Neural-network predictions for known or invented materials (not first-principles results):

At the ML-r2SCAN+rVV10 level, C3H9Cl2CuVO2 in P21/c shows a m_e* of 17.4 mₑ.